Values estimated by a neural network for real and hypothetical materials (not simulated directly)

ordered PdPtSe0.5S1.5(010) surface (P1) by ML-r²SCAN → work function 5.6 eV
Ca2Ge(011) with an AgCuS(110) overlayer by ML-r²SCAN+rVV10 with HSE06 band edges → valence offset (film less substrate) -1.0 eV
AlxIn1−xAs (x = 0.5625)/AlAs1−xPx (x = 0.625) interface (substrate: In0.625Ga0.375P(110)) by ML-HSE06 + spin-orbit coupling (remark: this method failed a lab check) → electron barrier from the first layer into the second -0.2 eV
SrHgPdF6 (C2) by ML-r²SCAN → hole mass 16 m_e
amorphous Ge34Te66 by ML-r²SCAN+rVV10 (remark: a learned potential made the glass) → Young's modulus 23 GPa
Pd(001) in contact with NaF(001) by ML-r²SCAN+rVV10 (remark: this method failed a lab check) → work of separation 0.5 J/m²
Al–Si–S glass (23 at.% Al, 13 at.% Si and 64 at.% S) by ML-r²SCAN (remark: a learned potential made the glass) → static dielectric constant 6.9
Lu3AlIn28P32 (P1) by ML-r²SCAN+rVV10 → bulk modulus 70 GPa
ZnAl2Te3Se (P1) by ML-r²SCAN+rVV10 (remark: without LO-TO splitting) → highest zone-center phonon frequency 347 cm-1
Ca2O3F (Amm2) by ML-r²SCAN+U → hole mass 2.9 m_e
monolayer WSSe (S side down) on an Au(100) electrode by ML-r²SCAN+rVV10 → unrelaxed work of separation 0.7 J/m²
PdZnSnSb (F-43m) by ML-r²SCAN → plasma frequency 6.6 eV
amorphous Se77P23 by ML-r²SCAN (remark: a learned potential made the glass) → density 3.8 g/cm³
interface between AuCa and SiO2 by ML-r²SCAN (remark: a learned potential made the glass; this method failed a lab check) → effective work function 3.1 eV
YMg8Rh4(001) surface (I4/mmm) by ML-r²SCAN → surface energy 1.2 J/m2
AlSiBSrOx glass (Al:Si:B:Sr = 61:17:15:7) by ML-r²SCAN (remark: a learned potential made the glass) → static dielectric constant 7.1
C30H44S4 (P-1) by ML-r²SCAN+rVV10 → formation energy -0.1 eV/atom
Ba2SnSeO6 (P-1) by ML-r²SCAN+U → mean electron effective mass 0.5 m_e
monolayer BiOBr on a CuZn(110) electrode by ML-r²SCAN+rVV10 → unrelaxed work of separation 0.3 J/m²
Y15IrMo16O48(010) surface (Cm) by ML-r²SCAN+U → surface energy 1.7 J/m2
film of Cr5B3(001) on Mg2Si(111) by ML-r²SCAN+rVV10 with HSE06 band edges (remark: this method failed a lab check) → electron barrier -0.1 eV
La3Mn2In3Pt8 (Pmmn) by ML-r²SCAN → plasma energy in r2SCAN 2.7 eV
PdTe2/AlGaAs2(110) by ML-r²SCAN → interface energy 0.6 J/m²
CaBi2/Si(110) by ML-r²SCAN with HSE06 band edges (remark: this method failed a lab check) → electron barrier 0.7 eV